Estimates, from a fitted model

Table. ML-estimated C11 [GPa].
Tl₂.₉₇Ag₀.₀₃AsSe₃, 29.0
Cu₂.₉₄₉₂Al₀.₆₈₁₆Ga₀.₂₂₇₂Be₀.₁₄₂, 172
Zr₀.₂Nb₀.₈, 197
H2 O2 Sr1, 87
Lu0.99Y0.01, 87
Mn₂.₄₃Fe₀.₄₇Ca₀.₀₄₈Sr₀.₀₇₂Al₁.₉₈Si₃O₁₂, 307
Al1 Se1, 102
Al₂.₃₄₂₈Mn₀.₅₈₅₇Ni₂.₀₄₉₅Fe₀.₀₂₂, 211
Dy2Se7Mo2, 128
Cr₀.₇₅Al₂.₂₅Si, 231
Cs3Ga3Fe2O3F12, 86
Er₀.₀₉₆Tm₀.₈₆₄Te [#225], 131
N1 Pt1, 370
Re0.57Mo0.43, 500
Ho1 Nb1 V1, 123
Pt₀.₉₃Ir₀.₀₇, 353